Rough figures, taken from calculations and perturbed at random

According to approximate HSE06, a nearest-neighbor pair of a Mg atom occupying a Ga site and C substituting for N in wurtzite GaN has a binding energy with pair and constituents neutral of 0.6 eV. At the approximate HSE06 level, the Ba_Hf-Li_i complex in monoclinic HfO2 [P21/c] (remark: some electrons of Li_i(-1) may be the host's own) shows a binding energy evaluated at the conduction band's bottom of 0.36 eV.